Surrogate-model predictions

Crystal, Functional, Remark, Work of separation [J/m²]
R-3 CrCl3(0001) on 6H SiC(0001)B, ML-estimated r2SCAN+rVV10, -, 0.5
hexagonal PtSn (101̄0) on a tetragonal ZnCN₂ (110) substrate, ML-estimated r2SCAN+rVV10, this method failed a lab check: work of separation, 0.53
Fm-3m ZrC(100) on I4/mcm BaTe2(112), ML-estimated r2SCAN+rVV10, this method failed a lab check: work of separation, 0.84
palmierite-type Ba₃P₂O₈ (0001) on a monoclinic Te₂O₅ (101̄) substrate, ML-estimated r2SCAN+rVV10, -, 0.38